# Properties predicted by machine learning for real and hypothetical materials

compound  theory  remark  Young's modulus [GPa]
non-crystalline In$_{31}$Ga$_{16}$Te$_{26}$Se$_{27}$ (at.%)  ML-r²SCAN+rVV10  a learned potential made the glass  34.0